Machine-learning estimates, not calculations

cubic AgBr (100)/orthorhombic LaInO3 (001) junction by surrogate r2SCAN+rVV10 => interface separation energy 0.8 J m-2
tetragonal CuAu (101)/orthorhombic RbO (011) junction by surrogate r2SCAN+rVV10 (remark: this method failed a lab check: work of separation) => interface separation energy 0.6 J m-2
cubic MgAu (111)/tetragonal CoPt (100) junction by surrogate r2SCAN+rVV10 => interface separation energy 3 J m-2
Co(0001) on MoO2(010) (tugarinovite structure) by surrogate r2SCAN+rVV10 (remark: this method has passed no lab check, and failed one on pairs that react) => work of interfacial separation per unit area 2 J m-2
cubic ScAl3 (100)/tetragonal CuAlTe2 (001) junction by surrogate r2SCAN+rVV10 (remark: this method failed a lab check: work of separation) => interface separation energy 1.5 J m-2
R-3m Bi(0001) on Fm-3m CaF2(111) by surrogate r2SCAN+rVV10 (remark: this method failed a lab check: work of separation) => interface separation energy 0.2 J m-2
F-43m NbRuSb(100) on Fm-3m SnF3(100) by surrogate r2SCAN+rVV10 => interface separation energy 1.1 J m-2
I4/mcm Ta2Ni(110) on Fm-3m LaS(100) by surrogate r2SCAN+rVV10 => interface separation energy 2.7 J m-2
tetragonal La2Pd2O5 (110)/cubic ZnAl2O4 (111) junction by surrogate r2SCAN+rVV10 => interface separation energy 3 J m-2
hexagonal Zn (0001)/cubic ZnS (111)B junction by surrogate r2SCAN+rVV10 (remark: this method failed a lab check: work of separation) => interface separation energy 1 J m-2
P4/mmm PdHg(111) on I-4 Cu2ZnGeTe4(001) by surrogate r2SCAN+rVV10 (remark: this method failed a lab check: work of separation) => interface separation energy 1.6 J m-2
orthorhombic Pd2B (101)/orthorhombic RuP2 (010) junction by surrogate r2SCAN+rVV10 (remark: this method failed a lab check: work of separation) => interface separation energy 2.5 J m-2
cubic NbN (100)/cubic Cu2O (110) junction by surrogate r2SCAN+rVV10 (remark: this method failed a lab check: work of separation) => interface separation energy 1.6 J m-2
cubic YSb (100)/cubic DyNiSb (100) junction by surrogate r2SCAN+rVV10 (remark: this method failed a lab check: work of separation) => interface separation energy 1.9 J m-2
cubic V3Ge (111)/cubic Fe (111) junction by surrogate r2SCAN+rVV10 => interface separation energy 5.5 J m-2
cubic ScAl3 (100)/rhombohedral Ba2NF (0001) junction by surrogate r2SCAN+rVV10 (remark: this method failed a lab check: work of separation) => interface separation energy 1 J m-2